| Formula | Space group | Case | Method | ρc_v [MJ/(m³ K)] |
|---|---|---|---|---|
| BaCdO7P2 | P-1 | 300 K | ML-DFT-r2SCAN | 2.08 |
| lithium tantalum oxide Li8Ta6O19 | I4/m | 300 K | ML-DFT-r2SCAN | 2.83 |
| ZnAl2SiAs4 | I-42m | at 300 K | ML-DFT-r2SCAN | 1.66 |
| praseodymium yttrium sulfide PrY3S6 | P2_1/m | 300 K | ML-DFT-r2SCAN | 1.60 |
| Ge3HfO36Rb8Si12 | P2_1 | 300 K | ML-DFT-r2SCAN | 1.82 |
| Fe2OS2 | P21/c | at 300 K | ML-DFT-r2SCAN | 2.32 |
| BK2S6Si | Pm-3n | 300 K | ML-DFT-r2SCAN | 1.40 |
| double perovskite Bi2MnNiO6 | P2_1/c | 300 K | ML-r2SCAN+U | 2.93 |
| potassium sodium scandium fluoride KNa9Sc4F22 | P-1 | 300 K | ML-DFT-r2SCAN | 2.67 |
| BaO5Te2 | Pbcn | 300 K | ML-DFT-r2SCAN | 1.80 |
| lithium calcium fluoride LiCaF3 | Pm-3m | 300 K | ML-DFT-r2SCAN | 3.05 |
| MgO5S2 | C2/c | 300 K | ML-r2SCAN+rVV10 | 2.20 |
| BrClF12Sr7 | P1 | 300 K | ML-DFT-r2SCAN | 2.16 |
| manganese scandium silver fluoride MnScAgF6 | P-31c | 300 K | ML-r2SCAN+U | 2.45 |
| BiMn2O6P | Pnma | 300 K | ML-r2SCAN+U | 2.32 |
| MgCdFe4Te8 | Cc | at 300 K | ML-DFT-r2SCAN | 1.31 |
| Mg2Mn3Sb3Ir2Br5O10 | P1 | at 300 K | ML-r2SCAN+rVV10 | 1.96 |
| Ag9Al3Cd2P8Sr | P-3m1 | 300 K | ML-r2SCAN+rVV10 | 1.96 |
| Sr4PdO6 | R-3c | at 300 K | ML-DFT-r2SCAN | 2.37 |
| K4Mg3F10 | I4/mmm | at 300 K | ML-DFT-r2SCAN | 2.68 |
| beryllium sulfide BeS | R3m | 300 K | ML-r2SCAN+rVV10 | 2.10 |
| SrBe2As2 | P-3m1 | at 300 K | ML-r2SCAN+rVV10 | 1.89 |
| Ag12O16Re4SeTe3 | R3 | 300 K | ML-DFT-r2SCAN | 1.88 |
| barium sodium oxide BaNa2O4 | P2_1/m | 300 K | ML-r2SCAN+U | 2.43 |
| C2CoCrO6 | R-3 | 300 K | ML-r2SCAN+U | 2.67 |
| RbSbSeTe2 | Immm | 300 K | ML-r2SCAN+rVV10 | 1.14 |
| Sr3As2O6 | P-1 | at 300 K | ML-DFT-r2SCAN | 1.99 |
| barium beryllium phosphide BaBe2P2 | P-3m1 | 300 K | ML-r2SCAN+rVV10 | 1.82 |
| cesium aluminum selenide CsAlSe2 | Fddd | 300 K | ML-r2SCAN+rVV10 | 1.15 |
| Cs2Na2CeO4 | C2/m | at 300 K | ML-DFT-r2SCAN | 1.87 |
| BGe2P | I-42d | 300 K | ML-DFT-r2SCAN | 1.94 |
| As6PdSi12 | R-3 | 300 K | ML-DFT-r2SCAN | 1.71 |